Machine-learning estimates, not calculations

estimated HSE06 predicts that the Mo_Hf–W_Hf center in monoclinic HfO2 (space group #14) has a binding energy (positive if they attract) (Fermi level at the host's own trapped hole's level) of -0.63 eV.